Machine-learning estimates, not calculations

ML-predicted r2SCAN+rVV10 predicts that Bi(0001) on CrB(010) has a work of separation per unit area of 1.9 J m-2. ML-predicted r2SCAN+rVV10 predicts that Pd(110) on AgCuS(001) (remark: this method failed a lab check: work of separation) has a work of separation per unit area of 2.8 J m-2. ML-predicted r2SCAN+rVV10 predicts that As(0001) on ZnPdF6(0001) (remark: this method failed a lab check: work of separation) has a work of separation per unit area of 0.9 J m-2. ML-predicted r2SCAN+rVV10 gives I4/mcm Ni2B(110) on C2/m CuNbO3(110) (remark: this method failed a lab check: work of separation) a work of separation per unit area of 1.7 J m-2. ML-predicted r2SCAN+rVV10 predicts that Ru(10-11) on Cr(110) has a work of separation per unit area of 5.2 J m-2. ML-predicted r2SCAN+rVV10 predicts that BaNbO3(100) on NaCl(110) (remark: this method failed a lab check: work of separation) has a work of separation per unit area of 0.9 J m-2. ML-predicted r2SCAN+rVV10 gives NbAs2(20-1) on PdGe(101) a work of separation per unit area of 1.9 J m-2. ML-predicted r2SCAN+rVV10 predicts that TaGe2(0001) on V2AlC(0001) has a work of separation per unit area of 5.4 J m-2. ML-predicted r2SCAN+rVV10 predicts that Ti3InN(100) on Al(100) has a work of separation per unit area of 2.5 J m-2. ML-predicted r2SCAN+rVV10 predicts that hexagonal Co(10-11) on ZrN(100) has a work of separation per unit area of 2.8 J m-2. ML-predicted r2SCAN+rVV10 predicts that CuInSe2(103) on BeTe(110) has a work of separation per unit area of 0.5 J m-2. ML-predicted r2SCAN+rVV10 gives BaSnF6(11-20) on NaCl(110) a work of separation per unit area of 0.3 J m-2. ML-predicted r2SCAN+rVV10 predicts that Pnnm PtGe2(110) on P-3m1 Mg3Sb2(10-11) (remark: this method failed a lab check: work of separation) has a work of separation per unit area of 0.9 J m-2. ML-predicted r2SCAN+rVV10 predicts that Tm(10-10) on Nb2AlC(0001) has a work of separation per unit area of 3.5 J m-2. ML-predicted r2SCAN+rVV10 predicts that Fm-3m Au(110) on P63/mmc Tc(10-11) has a work of separation per unit area of 3.5 J m-2. ML-predicted r2SCAN+rVV10 predicts that CoAl(111) on PdGe(011) has a work of separation per unit area of 3.6 J m-2.